{"compound": "BaSiO3", "space_group": "P212121", "system": "Cu on Si's site", "method": "an ML model of the study of a defect (r²SCAN, against HSE06's band edges)", "remark": "further charges may be stable", "defect formation energy E_f (EF at midgap, most favorable chemical potentials) [eV]": 1.79}
{"compound": "Ca5Al2P6", "space_group": "Pbam", "system": "Si on P's site, in the growth that favours it most", "method": "ML-r²SCAN with HSE06 band edges", "remark": "further charges may be stable", "defect formation energy E^f for a mid-gap Fermi level [eV]": 1.62}
{"compound": "tetragonal BeZnGe₂As₄", "space_group": "I-4", "system": "Tl_Be defect, at the allowed chemical potentials that minimize its formation energy", "method": "ML-r²SCAN with HSE06 band edges", "remark": "further charges may be stable", "defect formation energy E^f for a mid-gap Fermi level [eV]": 0.88}
{"compound": "HgBeS2", "space_group": "Pna21", "system": "P on S's site, in the growth that favours it most", "method": "ML-r²SCAN with HSE06 band edges", "remark": "further charges may be stable", "defect formation energy E^f for a mid-gap Fermi level [eV]": 1.18}
{"compound": "Cu2SiSeS2", "space_group": "Imm2", "system": "Ru on Cu's site, in the growth that favours it most", "method": "ML-r²SCAN with HSE06 band edges", "remark": "further charges may be stable", "defect formation energy E^f for a mid-gap Fermi level [eV]": 2.75}
{"compound": "In3GaP4", "space_group": "P-43m", "system": "O on P's site, in the growth that favours it most", "method": "ML-r²SCAN with HSE06 band edges", "remark": "further charges may be stable", "defect formation energy E^f for a mid-gap Fermi level [eV]": 1.62}
{"compound": "orthorhombic Ba₂ZnSb₂", "space_group": "Ibam", "system": "Se_Sb defect, at the allowed chemical potentials that minimize its formation energy", "method": "ML-r²SCAN with HSE06 band edges", "remark": "further charges may be stable", "defect formation energy E^f for a mid-gap Fermi level [eV]": 1.03}
{"compound": "orthorhombic RbSnGeSiP₃", "space_group": "Pnma", "system": "Geᵢ defect, at the allowed chemical potentials that minimize its formation energy", "method": "ML-r²SCAN+rVV10 with HSE06 band edges", "remark": "further charges may be stable", "defect formation energy E^f for a mid-gap Fermi level [eV]": 1.80}